ML-r2SCAN+rVV10 with HSE06 band edges predicts that an In(101) [I4/mmm] contact on ZnGeAs$_2$(110) [I-42d] (remark: this method failed a lab check) has a Φ$_{Bn}$ of 0.7 eV. ML-r2SCAN+rVV10 with HSE06 band edges predicts that a CuS$_2$(100) [Pa-3] contact on TlF(100) [Pbcm] (remark: this method failed a lab check) has a Φ$_{Bn}$ of 2.5 eV. ML-r2SCAN+rVV10 with HSE06 band edges gives an YSi$_2$(10-10) [P6/mmm] contact on AlAs(110) [F-43m] (remark: this method failed a lab check) a Φ$_{Bn}$ of 0.8 eV. ML-r2SCAN+rVV10 with HSE06 band edges gives an Ir$_3$Si(101) [I4/mcm] contact on MoS$_2$(0001) [P6$_3$/mmc] (remark: this method failed a lab check) a Φ$_{Bn}$ of 0.6 eV.